Estimates, from a fitted model

SiCa4Cl4O4 | ML-estimated CTE | 16.8 10⁻⁶ K⁻¹